Machine-learned estimates follow: all values approximate what the named method would give, and none is a calculation or measurement. Some random noise has been added.

For the Ti(0001)/bismite-type Bi2O3(-101) interface with 6.6 atoms of F per square nanometre (remark: not checked against measurements), estimated r2SCAN gives the relaxed separation work as about 3.2 J/m2.
Applied to the Zn interstitial in the first coordination shell of a single W interstitial in SnO2, estimated HSE06 gives the pair dissociation energy (energy needed to split the neutral pair into isolated neutral defects) as about -0.4 eV.
Checked the estimated r2SCAN+rVV10 work of separation (relaxed, with the impurity staying on whichever surface gives the lower energy) for the Cd(0001)/lithium niobate-type LiTaO3(11-20) boundary decorated with a sheet density of 1.1e15 C atoms per cm² (remark: this method failed a lab check: a work of adhesion's change between two substrates) and got about 0.3 J/m².
Estimated r2SCAN best-site segregation energy for the Pt3In/Si(001) interface with substitutional Al (remark: an idealized interface): -1.80 eV.
The short answer is that the estimated HSE06 pair binding energy for Ge (Fd-3m) containing the Li interstitial and Fe on a host lattice site as nearest neighbours (remark: all defects neutral) is 1.60 eV.
Turning to interstitial Zr with a single Li interstitial as its nearest neighbour in Hf0.5Zr0.5O2 in hafnia's polar orthorhombic form, with Hf and Zr in alternate (001) planes, the estimated HSE06 complex binding energy (sum of the two neutral formation energies minus that of the neutral pair) amounts to -0.2 eV.
Note that the estimated HSE06 defect binding energy (pair and separate parts all uncharged, positive means bound) for Co on a host lattice site in the first coordination shell of substitutional Sc on the Si site in silicon is 1.5 eV.
When a pair of adjacent defects in monolayer MoSe2 comprising Mg occupying one Mo site and an extra Ti atom on the monolayer (remark: all defects neutral) is treated with estimated HSE06, the defect-defect binding energy is 2.5 eV.
